Neural-network predictions for real and hypothetical materials (not simulated directly)

Li3ScHfO5 (Cm) by ML-r²SCAN => predicted bandgap energy 4.81 eV
BaHSi2B2O8F (Cm) by ML-HSE => high-frequency relative permittivity 2.51
(10-14) Y2(SeO4)3 surface (R-3c) by ML-r²SCAN => γ_surf 0.56 J m-2
1L GeS on a Sn(101) electrode by ML-r²SCAN+rVV10 => work of separation without relaxation 0.46 J m-2
melt-quenched amorphous Si-Al-Sc-O-N (cation ratio Si:Al:Sc = 58:31:11, N/(N+O) = 0.24) by ML-HSE (remark: a learned potential made the glass) => predicted gap with tail states 4.42 eV
YRu4As12 (Im-3), (100) surface by ML-r²SCAN => γ_surf 1.11 J m-2
1L PdS2 on a HfTe2 electrode by ML-r²SCAN+rVV10 => work of separation without relaxation 0.26 J m-2
(001) TaAl3Sn2S6 surface (C2/m) by ML-r²SCAN => γ_surf 0.10 J m-2
CaMnGe2O6 (C2/c) by ML-r²SCAN+U => average linear thermal expansion coefficient at room temperature 9.7 ppm/K
Ca2ThZrO6 (P1) by ML-HSE => predicted bandgap energy 5.93 eV
Zr3RhPt2AlIn2 (Amm2) by ML-r²SCAN => predicted bandgap energy 0.00 eV
AuAl2 deposited on AlGaN2(10-10) by ML-r²SCAN => interfacial energy σ 1.05 J m-2
Hf2Fe4Co13B15 (P6/mmm), Co and Hf on each other's sites, charge: 0 by ML-r²SCAN => E_f (close antisite pair) 2.71 eV
a-HfSiO4 with a Sr3Hf overlayer, with 7 interfacial O atoms per nm² by ML-r²SCAN (remark: a learned potential made the glass; this method failed a lab check) => effective work function 3.62 eV
Rb6GeTe17Au2Se (Cm) by ML-r²SCAN+rVV10 (remark: without LO-TO splitting) => ω_max(Γ) 225 cm^-1
Ca4Mn3O3(FeO3)3(CO3) (P63) by ML-r²SCAN+U => modulus of elasticity in shear 58 GPa
Cr4Ni3PtO17 (P2/c), at 300 K by ML-r²SCAN+U => phonon thermal conductivity of the isotopically pure crystal 4.4 W/m-K
ZnGa3ON3 (P1), carbon at the oxygen position by ML-r²SCAN with HSE06 band edges (remark: further charges may be stable) => (+/0) donor level above the valence band 0.59 eV
TlAg15Ga16Se24Te8 (P1) by ML-HSE => predicted bandgap energy 1.30 eV
KSb(PO4)2 (R-3) by ML-r²SCAN => conduction-band effective mass 1.09 m0
KTaO3/BaZrxTi1−xO3 (x = 0.5) heterostructure grown on PbHfO3(001) by an ML model of a dielectric-dependent hybrid + spin-orbit coupling (remark: this method failed a lab check) => Ev(KTaO3) - Ev(BaZr0.5Ti0.5O3) 0.11 eV
melt-quenched amorphous Si-Ca-Ba-O-N (cation ratio Si:Ca:Ba = 75:19:6, N/(N+O) = 0.46) by ML-r²SCAN+rVV10 (remark: a learned potential made the glass) => formation energy per atom -2.17 eV atom⁻¹
bilayer MnSb2Te4 by ML-r²SCAN+rVV10 (remark: this method failed a lab check) => work of separation W_sep 0.314 J m-2
WSi2(101) grown on fcc Co(111) by ML-r²SCAN+rVV10 (remark: this method failed a lab check) => W_sep 4.08 J m-2